These calculated values have been blurred a little, so none is exact

Crystal; System; Theory; Ε(0/-1) − E_V [eV]
monoclinic HfO2; one Sr atom in place of a host Hf atom and an empty O lattice site on neighbouring sites; approximate HSE06; 4.94